Estimates for ideal, clean interfaces

compound & functional & remark & work of separation [J/m²] \\
\hline
film of D022 NbGa3 (112) on spinel MgSc2S4 (100) & surrogate r²SCAN+rVV10 & this method failed a lab check: work of separation & 1.24 \\
Ti (0001)/BaWO4 (001) (scheelite structure) & surrogate r²SCAN+rVV10 & this method failed a lab check: a work of adhesion's change between two substrates & 2.08 \\